- Y3Cu3Al8 (Immm), (011) surface: ML-r2SCAN electron work function 3.98 eV
- ordered ZnBeSe1.5S0.5 (P2/m, no. 10), neutral point defect V(S), S-rich: ML-r2SCANh energy of formation 4.24 eV
- CuS (R-3m), (10-17) surface: ML-RPBE RPBE E_ad(OOH) 4.23 eV
- (Lu,Sr)O_x-inserted amorphous SiO2/HfO2 (inserted cations: 50% Lu, 50% Sr): ML-r2SCAN (remark: a learned potential made the glass; this method failed a lab check; the HfO2 is largely crystalline) threshold-voltage change (ΔV_TH) -0.751 V